ML-RPBE predicts that the (01-15) surface of InSn4As5 [No. 160] has a ΔE_N (RPBE) of 1.13 eV. ML-RPBE gives the (310) surface of spinel HgAl2Se4 a ΔE_Cl (RPBE) of -0.46 eV. ML-RPBE gives the (110) surface of Ta [Im-3m] a ΔE_N (RPBE) of -2.36 eV. ML-r2SCAN gives the (001) surface of InSn3Bi [No. 62] a CO adsorption energy using the regularized-restored SCAN (r²SCAN) functional of -0.21 eV. ML-RPBE gives the (100) surface of CuSi2N3 [No. 36] a ΔE_H (RPBE) of -0.03 eV. ML-r2SCAN gives the (130) surface of Na2CuP [No. 63] a CO adsorption energy using the regularized-restored SCAN (r²SCAN) functional of -0.62 eV. ML-RPBE gives the (110) surface of HfMn2Ga5 [I4/mmm] a ΔE_O (RPBE) of -0.66 eV. ML-r2SCAN predicts that the (10-10) surface of Nb3In4C4 [P321] has a r2SCAN-calculated oxygen adsorption energy ΔE_O of -0.98 eV.